Machine-learning estimates (not calculations)

Formula, Symmetry, Case, Method, Remark, Result
Li5O5Ta, "C2/m, No. 12", F incorporated on the O sublattice (F_O), ML-r²SCAN with HSE06 band edges, further charges may be stable, (0/+1) charge transition level above the VBM 4.6 eV
SSeSi, "P2_1/c, No. 14", "F incorporated on the S sublattice (F_S), at the chemical potential limit most favorable to the defect", ML-r²SCAN+rVV10 with HSE06 band edges, further charges may be stable, formation energy (EF = Eg/2) 1.7 eV
Li8Se6Si, "I-4, No. 82", -, ML-HSEsol, -, estimated band gap Eg 3.4 eV
BrLa3O6Th, "C2/m, No. 12", -, ML-DFT (r2SCAN), -, shear modulus μ 36 GPa